# Neural-network predictions for real and hypothetical materials (not calculations)

Formula, Symmetry, Case, Theory, Change in total magnetic moment [μ_B]
Fe3Ge, P63/mmc, "neutral Fe vacancy, Fe-rich", ML-DFT (r2SCAN), -2.23
Hf3Co2Ir, Cmmm, "neutral hafnium vacancy, Hf-rich conditions", ML-DFT (r2SCAN), -1.30
LaCo2B2C, I4/mmm, "neutral lanthanum vacancy, La-rich conditions", ML-DFT (r2SCAN), 0.09
TaIr, Pmma, "neutral iridium vacancy, Ir-rich conditions", ML-DFT (r2SCAN), 0.00
Mg2TiIr5B2, P4/mbm, "neutral iridium vacancy, Ir-rich conditions", ML-DFT (r2SCAN), 0.00
LiSiGeB6, Cm, "neutral boron vacancy, B-rich conditions", ML-DFT (r2SCAN), 0.95
Hf3AlC, Cmcm, "neutral carbon vacancy, C-rich conditions", ML-DFT (r2SCAN), 0.00
Ra5Ta4Zn6W2O27, P1, "neutral oxygen vacancy, O-rich conditions", ML-DFT (r2SCAN), 0.01
Nb3Zn2Pt, P4/mmm, "neutral niobium vacancy, Nb-rich conditions", ML-DFT (r2SCAN), 0.00
TaVO5, P21/c, "neutral Ta vacancy, Ta-rich", ML-DFT (r2SCAN), 1.05
Cr2GaC (chromium gallium carbide), P63/mmc, "neutral carbon vacancy, C-rich conditions", ML-DFT (r2SCAN), 1.52
Al6NiPt, Imm2, "neutral aluminum vacancy, Al-rich conditions", ML-DFT (r2SCAN), 0.00